# Learned estimates of DFT results for real and hypothetical materials

Q: What does ML-r2SCAN with HSE06 band edges give for Ti2Cu3 on top of 3C-SiC(110) (remark: this method failed a lab check)?
A: The n-SBH is 0.3 eV.

Q: What does ML-r2SCAN with HSE06 band edges give for La3In on top of SiGe(100) (remark: this method failed a lab check)?
A: The n-SBH is 0.3 eV.

Q: What does ML-r2SCAN with HSE06 band edges give for V3Pt on top of β-Ga2O3(001) (remark: this method failed a lab check)?
A: The n-SBH is 0.0 eV.

Q: What does ML-r2SCAN with HSE06 band edges give for ZrPd3 on top of Ga2AsSb(110) (remark: this method failed a lab check)?
A: The n-SBH is 0.1 eV.

Task: estimate the ML-r2SCAN with HSE06 band edges result for Ta3Sn on GaN(10-10) (remark: this method failed a lab check).
Answer: n-SBH 0.8 eV

Task: estimate the ML-r2SCAN with HSE06 band edges result for ZrIr2 on top of 6H-SiC(000-1) (remark: this method failed a lab check).
Answer: n-SBH 1.0 eV

Q: What does ML-r2SCAN with HSE06 band edges give for C49-TiSi2 on top of GaN(0001) (remark: this method failed a lab check)?
A: The n-SBH is 0.5 eV.

Task: estimate the ML-r2SCAN with HSE06 band edges result for Yb3Ge5 on top of Si(110) (remark: this method failed a lab check).
Answer: n-SBH 0.5 eV

Task: estimate the ML-r2SCAN with HSE06 band edges result for Ti3Rh5 on Si(001) (remark: this method failed a lab check).
Answer: n-SBH 0.6 eV

Task: estimate the ML-r2SCAN with HSE06 band edges result for FePt on Ge(001) (remark: this method failed a lab check).
Answer: n-SBH 0.6 eV

Q: What does ML-r2SCAN with HSE06 band edges give for Yb on top of ZnO(000-1) (remark: this method failed a lab check)?
A: The n-SBH is -0.2 eV.

Q: What does ML-r2SCAN with HSE06 band edges give for PdSn on top of ZnO(10-10) (remark: this method failed a lab check)?
A: The n-SBH is 0.1 eV.